{"formula": "Ni3IrGa3Ru", "sg": "R3, No. 146", "xc": "ML-r2SCAN", "estimated energy gap [eV]": 0.0}